Calculated results with some random noise added

Q: What does approximate HSE06 give for F atom at an interstitial site [-1] in LaAlO3 (R-3c) (rhombohedral)?
A: The migration barrier (in all three dimensions) is 0.67 eV.

Task: estimate the approximate r2SCAN result for Hf interstitial with charge +4 in CdTe (zinc-blende).
Answer: migration barrier (in all three dimensions) 2.09 eV

Task: estimate the approximate r2SCAN result for O on interstitial sites, q = 0 in Si (Fd-3m) (diamond-cubic) (remark: At the highest saddle the closed shell isn't the lowest electronic state).
Answer: activation energy for migration (in all three dimensions) 2.69 eV

Q: What does approximate r2SCAN give for Al_i carrying total charge +3 in 4H-SiC?
A: The rate-limiting migration barrier (within the (0 0 1) plane) is 2.28 eV.

Q: What does approximate r2SCAN give for Al substituting Ta and migrating via a Ta vacancy in TaN (P-6m2) (WC-type) (remark: 2 of the search's elastic bands or relaxations gave no result, which could hide a lower path)?
A: The kinetic barrier to long-range diffusion (within the (0 0 1) plane) is 2.83 eV.

Q: What does approximate r2SCAN give for Se_S bound to a nearest-neighbour S vacancy [0] in MoS2 (bulk 2H) (remark: At the highest saddle the closed shell isn't the lowest electronic state; If the spin changes on the way, to 2 unpaired electrons, the barrier in r2SCAN could be as low as 2.49 eV; If the spin changes on the way, to 2 unpaired electrons, the barrier in HSE06 could be as low as 2.41 eV)?
A: The migration barrier (within the (0 0 1) plane) is 1.89 eV.

Q: What does approximate r2SCAN give for diffusing Cl interstitials with charge +1 in InP (zinc-blende)?
A: The activation energy for migration (in all three dimensions) is 1.22 eV.

Q: What does approximate HSE06 give for Na_Zn bound to a nearest-neighbour Zn vacancy [-3] in ZnO (P63mc) (wurtzite) (remark: The guest and the vacancy have formal charges of one sign, so they may repel, and be kept together only by the definition)?
A: The kinetic barrier to long-range diffusion (within the (0 0 1) plane) is 1.03 eV.